Estimates, from a fitted model

Columns: ML-estimated lattice part of the thermal conductivity [W/(m K)]; ML-estimated Young modulus [GPa]; ML-estimated melting point [kelvin]
TbLi2Sb2 (P-3m1), 2.52 70 1478
PrAg2Ge4As7, 1.39 83 1036
RbNaSe (P4/nmm), 1.26 28.1 1088
MgTi(PdBi)2, 2.59 88 1123
SrEuCd2Co2P4, 2.89 101 1354
V3In1.9Mo3Se6, 3.45 81 1443
Be3LaOs, 9.0 154 1752
MgCuN, 7.9 165 1502
Al3Ru (P42/mnm), 4.82 189 1605
AlCu2Pb (Fm-3m), 1.87 69 888
Nb0.85Co0.9Ni0.1Sb, 3.43 184 1591
Sb1.9As0.1Te3, 0.89 46.4 822
Nb0.8CoIn0.05Sb0.95, 3.57 185 1618
GdNi2As2, 3.95 136 1686
Sn7Sb2Se7S9, 1.14 40.2 892
LuSrSi (F-43m), 3.57 82 1727
TiAsSe, 6.5 160 1466
EuZn0.8Mg1.2Bi2, 1.81 53 1099
Ca2SiSe4, 1.74 47.6 1404
LaNiAs2, 3.14 115 1616
CsTaCu2S4, 1.45 35.5 1216
CoNiBi, 3.20 96 1029
Ba1.2Ca1.8InAs3, 1.32 66 1562
Ca0.73La2.27Te4, 1.26 64 1763
K11Ga6P9, 1.71 34.3 1029